1. LaYMg$_{2}$ScCu$_{3}$S$_{8}$ (C2): ML-r²SCAN electron effective mass 0.99 m0